Estimates for ideal, clean interfaces

We ran ML-predicted r2SCAN+rVV10 on Fm-3m Al(100) on C2/m BiSe2(100) (remark: this method failed a lab check: work of separation) and found that its ideal work of separation is 1.33 J m⁻². When a tetragonal MnIr(110)/monoclinic SrNb2O6(010) stack is calculated with ML-predicted r2SCAN+rVV10 (remark: this method failed a lab check: work of separation), the ideal work of separation is 1.48 J m⁻². We ran ML-predicted r2SCAN+rVV10 on a rhombohedral KLaTe2(0001)/trigonal SrZn2P2(0001) stack and found that its ideal work of separation is 0.25 J m⁻². When P42/mnm RuO2(100) on Fm-3m Pb(110) is calculated with ML-predicted r2SCAN+rVV10, the ideal work of separation is 1.22 J m⁻². When I4/mmm NbGa3(001) on R-3m RbLaO2(0001) is calculated with ML-predicted r2SCAN+rVV10 (remark: this method failed a lab check: work of separation), the ideal work of separation is 0.39 J m⁻². We ran ML-predicted r2SCAN+rVV10 on a tetragonal AuI(001)/trigonal SnS2(0001) stack and found that its ideal work of separation is 0.22 J m⁻². When a hexagonal Pm(0001)/orthorhombic Rb2PtS2(011) stack is calculated with ML-predicted r2SCAN+rVV10 (remark: this method failed a lab check: work of separation), the ideal work of separation is 1.15 J m⁻². When P63/mmc Zr(0001) on Fm-3m HfN(100) is calculated with ML-predicted r2SCAN+rVV10, the ideal work of separation is 3.1 J m⁻². When a rhombohedral Y2C(10-14)/tetragonal Mo5Si3(110) stack is calculated with ML-predicted r2SCAN+rVV10, the ideal work of separation is 2.68 J m⁻². When an orthorhombic Ta5B6(010)/cubic YH2(111) stack is calculated with ML-predicted r2SCAN+rVV10, the ideal work of separation is 2.77 J m⁻². When a tetragonal W5Si3(100)/rock-salt NaH(100) stack is calculated with ML-predicted r2SCAN+rVV10 (remark: this method failed a lab check: work of separation), the ideal work of separation is 1.62 J m⁻². When Pm-3m Ti3AlC(100) on Cmcm TaB(001) is calculated with ML-predicted r2SCAN+rVV10, the ideal work of separation is 4.4 J m⁻². When the interface between Cu(111) and KBr(001) is calculated with ML-predicted r2SCAN+rVV10 (remark: this method failed a lab check: a work of adhesion's change between two substrates), the ideal work of separation is 0.41 J m⁻². We ran ML-predicted r2SCAN+rVV10 on F-43m AlSb(110) on Fm-3m NaBr(100) and found that its ideal work of separation is 0.26 J m⁻². We ran ML-predicted r2SCAN+rVV10 on a hexagonal Hf5Ge3(10-10)/cubic HfO2(111) stack (remark: this method failed a lab check: work of separation) and found that its ideal work of separation is 1.96 J m⁻². We ran ML-predicted r2SCAN+rVV10 on a WC-type MoP(10-10)/rock-salt PaN(100) stack and found that its ideal work of separation is 2.95 J m⁻². When Pm-3m Ca3BiN(110) on R-3 Ba2BiSbO6(11-20) is calculated with ML-predicted r2SCAN+rVV10, the ideal work of separation is 0.82 J m⁻². When a tetragonal Bi2O2Te(103)/cubic CsAu(110) stack is calculated with ML-predicted r2SCAN+rVV10, the ideal work of separation is 0.61 J m⁻². We ran ML-predicted r2SCAN+rVV10 on Pm-3m TlBr(110) on Fm-3m AgCl(100) and found that its ideal work of separation is 0.53 J m⁻². When the interface between Pb(001) and OsO2(110) is calculated with ML-predicted r2SCAN+rVV10 (remark: this method has passed no lab check, and failed one on pairs that react), the ideal work of separation is 1.36 J m⁻². We ran ML-predicted r2SCAN+rVV10 on a cubic FeS2(100)/kesterite Cu2ZnSnS4(001) stack and found that its ideal work of separation is 0.93 J m⁻². We ran ML-predicted r2SCAN+rVV10 on a L21 Co2FeAl(110)/cubic LaPt2(100) stack and found that its ideal work of separation is 3.18 J m⁻². We ran ML-predicted r2SCAN+rVV10 on a hexagonal NbSi2(0001)/rhombohedral KLaS2(0001) stack (remark: this method failed a lab check: work of separation) and found that its ideal work of separation is 0.3 J m⁻². When P63/mmc Re(0001) on P-6m2 WC(11-20) is calculated with ML-predicted r2SCAN+rVV10, the ideal work of separation is 5.17 J m⁻².